# Predictions of a model fitted to DFT (not simulated directly)

Calculations on VB₄O₇ [#63] with ML-r2SCAN+U (remark: without LO-TO splitting) yield a highest optical phonon frequency at Γ of 1200 cm⁻¹.

With ML-DFT (r2SCAN), we obtain for the (011) surface of C15H12O2S [P-1] an ionisation energy of 5.30 eV.

Calculations on the zinc oxide (0001̄)/titanium monosilicide interface with ML-DFT (r2SCAN) yield a γ_int of -1.69 J m-2.

Calculations on ZnSi2O4 [I41/amd] with ML-hybrid DFT (HSE06) yield an optical dielectric constant of 3.05.

Calculations on R3̄m nickel chloride (0001) on top of P6₃mc cadmium selenide (101̄0) with ML-r2SCAN+rVV10 with HSE06 band edges yield a valence band step from CdSe to NiCl₂ of -1.99 eV.

Calculations on K₈SnGe₃I₁₈Br₆ [#225] with ML-DFT (r2SCAN) yield a G-modulus of 5.8 GPa.

With ML-DFT (r2SCAN), we obtain for amorphous Si59Al33Y8 oxide (remark: a learned potential made the glass) a predicted bandgap with tail states of 4.65 eV.

Calculations on GaSiO₃ [#162] with ML-r2SCAN+rVV10 yield an isotope-pure κph at T = 300 K, averaged over directions (BTE, r2SCAN) of 47 W/(m K).